These calculated values have been blurred a little, so none is exact.

The migration barrier (in all three dimensions) for vacancy-assisted diffusion of substitutional Ni on Ta sites in bcc Ta (No. 229), according to approximate r²SCAN, is 1.26 eV.
Question: For the tetragonal PbTiO3(100)/Bi2Te2Se(0001) heterojunction, what is the valence offset (film less substrate) in approximate r²SCAN+rVV10 with HSE06 band edges? Answer: about -0.46 eV.
Note that the approximate r²SCAN energy relative to the main interface site (as an interstitial, in the interior of In0.5Al0.5As) for interstitial Cu at the In0.5Al0.5As/In0.5Ga0.5As(001) interface (2D concentration of 1.44×10¹⁴ atoms per cm²) is 0.0 eV.
We report the approximate r²SCAN binding energy (positive if they attract) (Ga_Si(-1) + Na_i(+1) → Ga_Si–Na_i(0)) for the Ga_Si-Na_i complex in Si as 0.47 eV.
Here the migration barrier (in all three dimensions) for vacancy-assisted diffusion of substitutional Ta on Ag sites in Ag (remark: The lowest form has the vacancy as far from the guest as the definition allows, so they may repel, and be kept together only by the definition) is given by approximate r²SCAN as 1.41 eV.
Result for the 2D heterostructure SnSe/In2Se3-oct (remark: unreliable, as it has next to no gap; this method failed a lab check: barrier for holes), approximate r²SCAN+rVV10 with HSE06 band edges level, hole barrier from the lower sheet into the upper: about -1.8 eV.
For the Sc_Hf-Sr_Hf complex in ferroelectric orthorhombic HfO2, the binding energy (positive if they attract) (Sc_Hf(-1) + Sr_Hf(-2) → Sc_Hf–Sr_Hf(-3)) expected from approximate HSE06 is 0.02 eV.
Applied to Lu on Hf's site next to Sc on Hf's site in monoclinic HfO2 (P21/c), approximate HSE06 gives the binding energy (positive if they attract) (Fermi level at mid-gap) as about -0.20 eV.
Result for In for Si in plane 5 (site 4, with 4 Si as neighbours) at a contact of amorphous Ti0.33Si0.67 on Si, sample 4, approximate r²SCAN (VASP, relaxed) level, shift of the electron barrier: 0.79 eV.
In the case of the 2D heterostructure WTe2/PtS2 (remark: this method failed a lab check: barrier for holes), the hole barrier from the lower sheet into the upper from approximate r²SCAN+rVV10 with HSE06 band edges is -2.14 eV.
Property: binding energy (positive if they attract) (F_S(0) + Ti_Mo(-1) → F_S–Ti_Mo(-1)); system: the F_S-Ti_Mo complex in 2H-MoS2 (No. 194); approximate r²SCAN value: 1.4 eV.
As for Mo dissolved in Ir at 600 K, the segregation energy at the deepest site with approximate r²SCAN comes out at about -0.1 eV.
The table lists the approximate r²SCAN segregation energy per defect for the Ru (10-13) grain boundary (structure 2) with C at interstitial site 1 as -1.09 eV.
